Rough figures, taken from calculations and perturbed at random.

Within the approximate DFT-r2SCAN approximation, the ΔE_seg (bulk Si → interface) for Cu as an interstitial at the interface of Si0.5Ge0.5 on Si(110) (1.19×10¹⁴ per cm²) (remark: the alloy is an ordered stand-in) takes the value 0.1 eV.
Approximate DFT-HSE06 predicts the E(solute at interface) − E(solute in bulk In0.25Ga0.75N) for S in place of N at the interface of In0.25Ga0.75N on GaN(0001) (2.85×10¹⁴ per cm²) to be about -0.05 eV.
For the Br interstitial at the interface between GaAs and the Ge(110) substrate (incorporated dose: 1.46x10^14 at/cm2) (remark: another sort of site lies lower), the ΔE_seg (bulk Ge → interface) expected from approximate DFT-HSE06 is about -0.3 eV.
Property: E(solute at interface) − E(solute in bulk In0.5Al0.5As); system: the copper interstitial at the interface between In0.5Al0.5As and the InP(001) substrate (incorporated dose: 1.43x10^14 at/cm2); approximate DFT-r2SCAN value: about -0.01 eV.
For Si0.75Ge0.25 on (110) Si with Pb substitution for either Ge or Si at the interface (incorporated dose: 1.19x10^14 at/cm2) (remark: the alloy is an ordered stand-in), the ΔE_seg (bulk Si → interface) at the approximate DFT-r2SCAN level of theory is about 0.05 eV.
Property: E(solute at interface) − E(solute in bulk Si0.75Ge0.25); system: Si0.75Ge0.25 on (001) Si with Se substitution for either Ge or Si at the interface (incorporated dose: 1.69x10^14 at/cm2) (remark: the alloy is an ordered stand-in); approximate DFT-r2SCAN value: about -0.03 eV.
Density functional theory with approximate DFT-r2SCAN puts the E(solute at interface) − E(solute in bulk InP) for N substituting for As or P at the In0.5Al0.5As/InP(001) interface (incorporated dose: 1.43x10^14 at/cm2) at about -0.3 eV.
